According to ML-r²SCAN, Y4AuInC2 [P-6m2] has a bulk elastic modulus of 81 GPa.
At the ML-r2SCAN+rVV10 level, Mo(110) on top of HfGeO4(112) (remark: this method failed a lab check) shows an interface separation energy of 2.52 J m-2.
According to an ML model of a learned potential, a-As25Se33Te42 has a mass density (ρ) of 5.00 g/cm3.
According to ML-r²SCAN, Tb12Re5Ge15 [P-62m] has an unscreened plasma frequency of 1.58 eV.